Machine-learning estimates, not calculations

{"compound": "cubic LaRu2(100)/orthorhombic CrB4(101) interface", "method": "ML-estimated r2SCAN+rVV10", "work of separation [J/m2]": 3.76}